Properties predicted by machine learning for materials that may not exist (not simulated directly).

Calculations on melt-quenched amorphous In-Ge-Si-O (cation ratio In:Ge:Si = 61:27:12) with ML-r²SCAN (remark: a learned potential made the glass) yield a static dielectric constant of 12.
Calculations on melt-quenched amorphous nitrogen-sulfur (48 at.% N and 52 at.% S, density 2.591 g/cm³) with ML-r²SCAN (remark: a learned potential made the glass) yield a static dielectric constant of 8.